Approximate values from a learned model for real and hypothetical materials:

* GaFeCo4As2S6O6 (P-42m): ML-r2SCAN+U E_form -0.9 eV/atom